Estimated by a model fitted to DFT

ML-predicted r²SCAN+rVV10 gives hexagonal V2GaC(0001) on monoclinic yttrium niobate (010) (remark: this method failed a lab check: work of separation) an ideal work of separation of 2.02 J m-2.
ML-predicted r²SCAN+rVV10 predicts that the palladium(001)/C-terminated ditungsten carbide (110) interface (remark: this method has passed no lab check, and failed one on pairs that react) has an ideal work of separation of 3.62 J m-2.
ML-predicted r²SCAN+rVV10 predicts that trigonal silver subfluoride (10-10) on trigonal neodymium oxysulfide (0001) (remark: this method failed a lab check: work of separation) has an ideal work of separation of 1.34 J m-2.
ML-predicted r²SCAN+rVV10 gives orthorhombic Nb3B4(001) on tetragonal pentatungsten trisilicide (101) an ideal work of separation of 5.15 J m-2.
ML-predicted r²SCAN+rVV10 gives the lanthanum(111)/MoSi-terminated trimolybdenum silicide (001) interface (remark: this method has passed no lab check, and failed one on pairs that react) an ideal work of separation of 3.05 J m-2.
ML-predicted r²SCAN+rVV10 gives tetragonal yttrium disilicide (103) on cubic YbIn(100) an ideal work of separation of 1.92 J m-2.
ML-predicted r²SCAN+rVV10 gives hexagonal Ti2AlC(0001) on hexagonal manganese telluride (0001) (remark: this method failed a lab check: work of separation) an ideal work of separation of 2.28 J m-2.
ML-predicted r²SCAN+rVV10 gives the zinc(0001)/YLF(101) interface (remark: this method failed a lab check: a work of adhesion's change between two substrates) an ideal work of separation of 0.3 J m-2.
ML-predicted r²SCAN+rVV10 predicts that the iron(110)/niobium disilicide (11−21) interface (remark: this method has passed no lab check, and failed one on pairs that react) has an ideal work of separation of 4.06 J m-2.
ML-predicted r²SCAN+rVV10 predicts that P4/nmm BaHI(001) on P4/nmm LaSF(001) has an ideal work of separation of 0.17 J m-2.
ML-predicted r²SCAN+rVV10 gives orthorhombic dicalcium stannide (001) on rhombohedral sodium lutetium sulfide (10-14) an ideal work of separation of 0.85 J m-2.
ML-predicted r²SCAN+rVV10 predicts that rhombohedral PtTe(0001) on trigonal V6C5(0001) has an ideal work of separation of 1.23 J m-2.
ML-predicted r²SCAN+rVV10 gives Fm-3m ScSe(100) on C2/m As2Te3(001) (remark: this method failed a lab check: work of separation) an ideal work of separation of 0.74 J m-2.
ML-predicted r²SCAN+rVV10 predicts that P-6m2 MoC(10-10) on Pnma GeSe(100) (remark: this method failed a lab check: work of separation) has an ideal work of separation of 1.18 J m-2.
ML-predicted r²SCAN+rVV10 gives cubic Co2MnSn(100) on tetragonal tin(101) an ideal work of separation of 3 J m-2.
ML-predicted r²SCAN+rVV10 gives cubic LaRu2(111) on trigonal magnesium chloride (0001) (remark: this method failed a lab check: work of separation) an ideal work of separation of 0.4 J m-2.
ML-predicted r²SCAN+rVV10 predicts that cubic lithium(111) on cubic rhodium(111) has an ideal work of separation of 2.76 J m-2.
ML-predicted r²SCAN+rVV10 gives Cmcm YSi(001) on Fm-3m NbN(100) an ideal work of separation of 1.6 J m-2.
ML-predicted r²SCAN+rVV10 gives cubic potassium tantalate (110) on orthorhombic strontium pyroniobate (010) an ideal work of separation of 0.97 J m-2.
ML-predicted r²SCAN+rVV10 predicts that Pm-3m ZrRh3(100) on Ibam SiSe2(010) (remark: this method failed a lab check: work of separation) has an ideal work of separation of 2.52 J m-2.
ML-predicted r²SCAN+rVV10 gives trigonal Ni2In3(10-10) on monoclinic bismuth vanadate (110) (remark: this method failed a lab check: work of separation) an ideal work of separation of 0.93 J m-2.
ML-predicted r²SCAN+rVV10 gives tetragonal zirconium silicate (100) on tetragonal Ba2ZrO4(110) an ideal work of separation of 1.77 J m-2.
ML-predicted r²SCAN+rVV10 gives tetragonal tin(110) on tetragonal Sm2O2Te(103) (remark: this method failed a lab check: work of separation) an ideal work of separation of 0.7 J m-2.
ML-predicted r²SCAN+rVV10 predicts that orthorhombic Cu2SnTe3(010) on hexagonal titanium(10-10) has an ideal work of separation of 2.76 J m-2.
ML-predicted r²SCAN+rVV10 gives the cerium(111)/sodium chloride (001) interface (remark: this method failed a lab check: a work of adhesion's change between two substrates) an ideal work of separation of 0.54 J m-2.
ML-predicted r²SCAN+rVV10 gives tetragonal dicobalt boride (110) on tetragonal calcium chromate (100) (remark: this method failed a lab check: work of separation) an ideal work of separation of 1.9 J m-2.
ML-predicted r²SCAN+rVV10 gives hexagonal BaAg5(10-10) on tetragonal chromium dioxide (100) an ideal work of separation of 2.33 J m-2.
ML-predicted r²SCAN+rVV10 gives orthorhombic AlGaN2(110) [wurtzite (10-10)] on orthorhombic zinc germanium nitride (100) an ideal work of separation of 4.08 J m-2.
ML-predicted r²SCAN+rVV10 gives hexagonal zirconium(0001) on cubic rubidium germanium iodide (100) (remark: this method failed a lab check: work of separation) an ideal work of separation of 1.61 J m-2.
ML-predicted r²SCAN+rVV10 predicts that Cr(110) on N-ended MoN(11−20) (δ-MoN structure) (remark: this method has passed no lab check, and failed one on pairs that react) has an ideal work of separation of 3.36 J m-2.
ML-predicted r²SCAN+rVV10 predicts that hexagonal magnesium(10-10) on hexagonal lutetium(10-11) has an ideal work of separation of 2 J m-2.
ML-predicted r²SCAN+rVV10 gives Pm-3m CoGa(111) on Fm-3m Au(111) an ideal work of separation of 2.88 J m-2.